# A fitted model's guesses for real and hypothetical materials (not simulated directly)

[ML-DFT-r2SCAN] SrSiN2 (space group Cmce), neutral N vacancy, N-rich: unrelaxed formation energy = 4.99 eV
[ML-DFT-r2SCAN] Li6Sc6RuPt (space group Pnma), neutral Li vacancy, Li-rich: unrelaxed formation energy = 0.95 eV
[ML-r2SCAN+rVV10] PS4 (space group C2/c), neutral P vacancy, P-rich: unrelaxed formation energy = 5.5 eV
[ML-DFT-r2SCAN] LaCr2Zn20 (space group Fd-3m), neutral Cr vacancy, Cr-rich: unrelaxed formation energy = 0.88 eV
[ML-DFT-r2SCAN] hexagonal Ta2O (space group P63/mmc), neutral V_Ta center, tantalum-rich environment: unrelaxed formation energy = 2.33 eV
[ML-DFT-r2SCAN] cubic Ti2Pr2O7 (space group Fd-3m), neutral V_O center, oxygen-rich environment: unrelaxed formation energy = 6.5 eV
[ML-r2SCAN+rVV10] orthorhombic PdSe2 (space group Pbca), neutral V_Pd center, palladium-rich environment: unrelaxed formation energy = 1.51 eV
[ML-r2SCAN+U] trigonal RbCrS2O8 (space group P-3), neutral V_S center, sulfur-rich environment: unrelaxed formation energy = 13.9 eV
[ML-DFT-r2SCAN] orthorhombic Mo2AsS (space group Cmcm), neutral V_Mo center, molybdenum-rich environment: unrelaxed formation energy = 1.11 eV
[ML-DFT-r2SCAN] CaTi2O5 (space group Cmcm), neutral O vacancy, O-rich: unrelaxed formation energy = 6.2 eV
[ML-DFT-r2SCAN] orthorhombic Pb3In9Mg8 (space group Cmmm), neutral V_In center, indium-rich environment: unrelaxed formation energy = 0.55 eV
[ML-DFT-r2SCAN] monoclinic Co4Cu3S8 (space group Cm), neutral V_Co center, cobalt-rich environment: unrelaxed formation energy = 2.43 eV
[ML-DFT-r2SCAN] monoclinic Zn7CaO8 (space group Cm), neutral V_O center, oxygen-rich environment: unrelaxed formation energy = 4.46 eV
[ML-DFT-r2SCAN] tetragonal SnAg2GeS4 (space group I-42m), neutral V_Ge center, germanium-rich environment: unrelaxed formation energy = 4.45 eV
[ML-DFT-r2SCAN] tetragonal Zn12Hf (space group I4/mmm), neutral V_Hf center, hafnium-rich environment: unrelaxed formation energy = 2.78 eV
[ML-DFT-r2SCAN] orthorhombic CaGe (space group Cmcm), neutral V_Ge center, germanium-rich environment: unrelaxed formation energy = 2.03 eV
[ML-DFT-r2SCAN] PrSmAg6Sb4 (space group P-3m1), neutral Ag vacancy, Ag-rich: unrelaxed formation energy = 0.425 eV
[ML-DFT-r2SCAN] tetragonal TaNbN (space group P4/nmm), neutral V_Ta center, tantalum-rich environment: unrelaxed formation energy = 3.16 eV
[ML-DFT-r2SCAN] cubic CrAl3 (space group Fm-3m), neutral V_Al center, aluminum-rich environment: unrelaxed formation energy = 0.96 eV
[ML-DFT-r2SCAN] cubic Al3Rh20B6 (space group Fm-3m), neutral V_Al center, aluminum-rich environment: unrelaxed formation energy = 3.76 eV
[ML-DFT-r2SCAN] orthorhombic CuHgSe (space group Pnma), neutral V_Se center, selenium-rich environment: unrelaxed formation energy = 2.38 eV
[ML-r2SCAN+rVV10] cubic BiCs3Se3 (space group P213), neutral V_Bi center, bismuth-rich environment: unrelaxed formation energy = 4.24 eV
[ML-DFT-r2SCAN] trigonal HfPt (space group P-3m1), neutral V_Pt center, platinum-rich environment: unrelaxed formation energy = 3.29 eV
[ML-DFT-r2SCAN] Ru20Al3B6 (space group Fm-3m), neutral Ru vacancy, Ru-rich: unrelaxed formation energy = 1.43 eV
[ML-r2SCAN+rVV10] CdInGeSb3 (space group P21), neutral In vacancy, In-rich: unrelaxed formation energy = 2.92 eV
[ML-DFT-r2SCAN] cubic Fe2Y (space group Fd-3m), neutral V_Y center, yttrium-rich environment: unrelaxed formation energy = 3.17 eV
[ML-r2SCAN+rVV10] As2S3 (space group R-3), neutral S vacancy, S-rich: unrelaxed formation energy = 1.85 eV
[ML-DFT-r2SCAN] cubic RhSi2 (space group Fm-3m), neutral V_Si center, silicon-rich environment: unrelaxed formation energy = 1.77 eV
[ML-r2SCAN+rVV10] orthorhombic NpAgCsS3 (space group Cmcm), neutral V_Ag center, silver-rich environment: unrelaxed formation energy = 1.45 eV
[ML-DFT-r2SCAN] monoclinic Ir3Sr4Se10 (space group P21/c), neutral V_Ir center, iridium-rich environment: unrelaxed formation energy = 1.62 eV
[ML-DFT-r2SCAN] TiGe2O4 (space group P42/mbc), neutral O vacancy, O-rich: unrelaxed formation energy = 4.93 eV
[ML-DFT-r2SCAN] tetragonal Li4Rh4Y (space group P42/n), neutral V_Y center, yttrium-rich environment: unrelaxed formation energy = 4.84 eV